Predictions of a model fitted to DFT for materials that may not exist (not calculations)

Compound	Space group	System	Theory	Remark	Result
Ti5Si3(0001) contact to HfS2(0001)	-	-	ML-r2SCAN+rVV10 with HSE06 band edges	this method failed a lab check	electron barrier 0.24 eV
PtRh5	Cmmm	-	ML-r2SCAN	-	bulk modulus 282 GPa
In0.5625Ga0.4375As/In0.25Al0.6875Ga0.0625As0.875P0.125 heterojunction, coherently strained to (001)-oriented AlAs0.6875Sb0.3125	-	-	ML-HSE06 + SOC	this method failed a lab check	electron barrier from the first layer into the second 0.80 eV
amorphous Si71La19Al10 oxide	-	-	ML-r2SCAN+rVV10	a learned potential made the glass	Young's modulus 69 GPa
Li2AgSb(110)/monoclinic Ga2O3(100) heterointerface	-	-	ML-r2SCAN+rVV10 with HSE06 band edges	-	valence offset (film less substrate) 4.46 eV
Sc3GaS6	R3	Ga/Sc site exchange, charge: 0	ML-r2SCAN+rVV10	-	energy to exchange two nearby atoms 0.32 eV
Sc7V10Ge3C9(02-21) slab	R3m	-	ML-PBEsol	-	surface energy 2.14 J/m2
K2CaPbCl6	P21/c	-	ML-r2SCAN+rVV10	-	predicted band gap 4.82 eV
R-3m PtTe(0001) on R-3m Cs2O(0001)	-	-	ML-r2SCAN+rVV10 with HSE06 band edges	this method failed a lab check	electron barrier 1.69 eV
yttrium trifluoride	C2/m	-	ML-r2SCAN+rVV10	-	mean electron mass 1.64 m_e
Ti2Sb3Zn(20-21) slab	P63/mmc	-	ML-r2SCAN	-	surface energy 0.76 J/m2
platinum	-	isolated Mn impurity	ML-r2SCAN	-	heat of solution from its element -2.15 eV
amorphous Ta–Al–O–N (28.4 at.% Ta, 5.4 at.% Al, 40.4 at.% O and 25.8 at.% N)	-	-	ML-r2SCAN+rVV10	a learned potential made the glass	formation energy -2.32 eV/atom
Co2AlSi2(01-11) covered by cubic La(110)	-	-	ML-r2SCAN+rVV10	this method failed a lab check	work of separation 2.86 J/m²
Hf8ScAl3Sb4Ir8	P1	-	ML-r2SCAN	-	hole mass 1.25 m_e
ordered Na0.4Li0.6AuF6	R3	-	ML-HSE06	-	electronic permittivity 2.37